formula, method, remark, electron barrier from the first layer into the second [eV]
In0.1875Al0.25Ga0.5625As/Al0.5Ga0.5As0.75P0.25 heterojunction on a (001) In0.25Al0.75As0.25P0.75 substrate, ML-HSE06 + SOC, this method failed a lab check, 0.1